Surrogate-model predictions

{"compound": "trigonal SrSb2O6 (11-20) with a cubic YMg (111) overlayer", "method": "ML-estimated r2SCAN+rVV10", "remark": "this method failed a lab check: work of separation", "work of separation (WoS) [J/m2]": 4.4}
{"compound": "ε-GaSe (0001) with a hexagonal NdGa2 (0001) overlayer", "method": "ML-estimated r2SCAN+rVV10", "remark": "this method failed a lab check: work of separation", "work of separation (WoS) [J/m2]": 1.3}
{"compound": "I41/amd Sn(100) on P63/mmc Cr2AlC(10-10)", "method": "ML-estimated r2SCAN+rVV10", "work of separation (WoS) [J/m2]": 1.3}
{"compound": "Au (001) on top of MoB (110)", "method": "ML-estimated r2SCAN+rVV10", "remark": "this method has passed no lab check, and failed one on pairs that react", "interfacial cleavage energy [J/m2]": 2.6}